Estimated by a model fitted to DFT

{"compound": "polar orthorhombic hafnium oxide", "space_group": "Pca21", "system": "W_Hf-W_Hf", "method": "surrogate HSE06", "remark": "shallow levels aren't counted", "(8-/6-) level's depth below the conduction band minimum [eV]": 0.39}
{"compound": "SiC", "space_group": "F-43m", "system": "Sc migration by the vacancy mechanism, 3C, on C's site, paired with a vacancy of C, charge +3", "method": "ML-r2SCAN", "migration barrier [eV]": 4.49}